Q: What does ML-r2SCAN+rVV10 give for ULiCsSe₄ [I4₁22, tetragonal]?
A: The estimated direct gap Eg^dir is 0.52 eV.

Task: estimate the ML-HSE06 result for HgCu₂Rb₃F₉ [P-3m1, trigonal].
Answer: estimated direct gap Eg^dir 3.16 eV

Task: estimate the ML-r²SCAN result for BiSb₃O₉ [P2₁/m, monoclinic].
Answer: estimated direct gap Eg^dir 2.82 eV

Task: estimate the ML-r²SCAN result for PuScNa₂S₄ [P2/m, monoclinic].
Answer: estimated direct gap Eg^dir 0.66 eV

Task: estimate the ML-r2SCAN+rVV10 result for TlSbO₃ [Pm-3m, cubic].
Answer: estimated direct gap Eg^dir 1.68 eV

Task: estimate the ML-r2SCAN+U result for Mn₃Ca₂Ra₇P₂O₂₀ [R-3m, rhombohedral].
Answer: estimated direct gap Eg^dir 0.83 eV

Task: estimate the ML-GW (G0W0@r2SCAN) result for GaMg₂AgTe₄ [I-42m, tetragonal].
Answer: estimated direct gap Eg^dir 2.50 eV

Q: What does ML-HSE06 give for Cu₃LiRb₂F₁₂ [R-3, rhombohedral]?
A: The estimated direct gap Eg^dir is 3.58 eV.

Task: estimate the ML-r²SCAN result for AlF3 [P6/mmm].
Answer: estimated direct gap Eg^dir 8.34 eV

Q: What does ML-r²SCAN give for BaZn₃Na₄F₁₂ [Im-3, cubic]?
A: The estimated direct gap Eg^dir is 5.41 eV.

Task: estimate the ML-r2SCAN+rVV10 result for InCrSe3 [Cmc21].
Answer: estimated direct gap Eg^dir 1.04 eV

Q: What does ML-HSE06 give for strontium copper tellurate [I4/mmm, tetragonal]?
A: The estimated direct gap Eg^dir is 3.39 eV.

Task: estimate the ML-rev-vdW-DF2 result for Tm₃CeS₆ [P2₁/m, monoclinic] (remark: 4f levels left out).
Answer: estimated direct gap Eg^dir 0.09 eV

Task: estimate the ML-HSE06 result for BaFeGaO4 [Cmc21].
Answer: estimated direct gap Eg^dir 4.61 eV

Task: estimate the ML-r²SCAN result for Cd₂Y₄Ba₂Te₈Se₃ [Fd-3m, cubic].
Answer: estimated direct gap Eg^dir 0.54 eV

Task: estimate the ML-HSE06 result for AlIn₂Li₂Ge₂As [Cmc2₁, orthorhombic].
Answer: estimated direct gap Eg^dir 0.91 eV

Task: estimate the ML-r²SCAN result for AlZn₃LiO₅ [P1, triclinic].
Answer: estimated direct gap Eg^dir 2.53 eV

Q: What does ML-GW (G0W0@r2SCAN) give for SrP [P-62m]?
A: The estimated direct gap Eg^dir is 2.13 eV.

Task: estimate the ML-HSE06 result for BaNa₂SiTe₄ [I-42m, tetragonal].
Answer: estimated direct gap Eg^dir 1.46 eV

Task: estimate the ML-r2SCAN+rVV10 result for AlIn₂I₅ [C2/c, monoclinic].
Answer: estimated direct gap Eg^dir 2.52 eV

Q: What does ML-HSE06 give for ZrMgTeO₆ [P4₂nm, tetragonal]?
A: The estimated direct gap Eg^dir is 4.31 eV.

Task: estimate the ML-r2SCAN+U result for GdK₂NaO₅ [Immm, orthorhombic].
Answer: estimated direct gap Eg^dir 2.89 eV

Q: What does ML-r2SCAN+rVV10 give for PtS4F [P-1]?
A: The estimated direct gap Eg^dir is 1.88 eV.

Task: estimate the ML-r2SCAN+rVV10 result for Ag2GeF8 [C2/m].
Answer: estimated direct gap Eg^dir 0.96 eV